Compound  Space group  System  Functional  Remark  Result
Ti2Pd3/SiGe(100) Schottky junction  -  -  ML-r²SCAN with HSE06 band edges  this method failed a lab check  electron barrier 0.66 eV
YCuAsO  P4/nmm  -  ML-r2SCAN  -  estimated band gap 0.00 eV
copper(111) surface  -  -  an ML model of the study of adsorption in HSE06+D4 (starting from r²SCAN's structures)  -  adsorption energy of H by HSE06+D4 -0.33 eV
LiTa2S4 (2L)  -  -  ML-r²SCAN+rVV10  this method failed a lab check  work of separation 0.395 J/m²
Zn5Hf4Y  P4/mmm  -  ML-r2SCAN  without LO-TO splitting  highest zone-center phonon frequency 206 cm⁻¹
PtIr5Zn6Y3La  P3m1  -  ML-r2SCAN  -  bulk modulus 129 GPa
Eu/3C-SiC(110) Schottky junction  -  -  ML-r²SCAN with HSE06 band edges  this method failed a lab check  electron barrier 0.65 eV
TaInS4  P21/c  temperature: 300  ML-r²SCAN+rVV10  -  mean lattice thermal conductivity with one isotope of each element at 300 K by the Boltzmann equation in r2SCAN 2.00 W/(m K)
ThCrN3(211) surface  Pm-3m  -  ML-r2SCAN  -  surface energy 0.91 J/m²
MgGaAlO4  I-4  (100) surface  ML-r2SCAN  -  ionization potential 7.19 eV
Li3Er3O4(OH)4·2H2O  Cmc21  -  ML-r2SCAN  -  hole mass 4.1 m_e
Sn0.125Ge0.875/Ge0.9375Si0.0625, (001) orientation, at the in-plane lattice constant of Si0.5Ge0.5  -  -  ML-HSE06+SOC  this method failed a lab check  electron barrier from the first layer into the second 0.12 eV
PbBiIn7Ca  R-3m  -  ML-r2SCAN  -  bulk modulus 39.3 GPa
Pt2HfSe6  P-31m  -  ML-HSE06  -  estimated band gap 0.93 eV
Al5LiP4Se2  P21  -  ML-r2SCAN  -  estimated band gap 2.40 eV
GaAs/In0.125Al0.6875Ga0.1875P, (110) orientation, at the in-plane lattice constant of Si0.0625Ge0.9375  -  -  ML-HSE06+SOC  this method failed a lab check  electron barrier from the first layer into the second 0.00 eV